# Approximate values from a learned model for materials that may not exist (not first-principles results)

ML-r2SCAN+rVV10 with HSE06 band edges run on Y2C(10-14) [R-3m]/AgCuS(010) [Cmcm] (remark: this method failed a lab check) finished: hole barrier = 0.77 eV
ML-r2SCAN+rVV10 run on HgZn3 (P63/mmc) finished: volume = 16.8 Å³/atom
ML-r2SCAN run on Ag8Ga (I4/mmm, no. 139) finished: universal anisotropy index = 2.12
ML-r2SCAN+rVV10 shifted to the HSE06 gap run on CsRbZnSnTe4 (C2/c, no. 15) finished: birefringence at long wavelengths = 0.165
ML-r2SCAN+U run on Ac5Ni2Mo2P2O19 (C2/m) finished: hydrostatic bulk modulus = 136 GPa
ML-r2SCAN+rVV10 run on CrIn31As32 (Cmm2, no. 35) finished: largest atomic moment = 3.07 μB
ML-r2SCAN+rVV10 run on YH2(111) [Fm-3m] grown on Al(100) [Fm-3m], lattice match 4 finished: contact potential = -1.50 eV
ML-r2SCAN+rVV10 run on Ag3TeSe2 (P21/m, no. 11) finished: resistivity times mean free path along worst axis = 79 ×10⁻¹⁶ Ω m²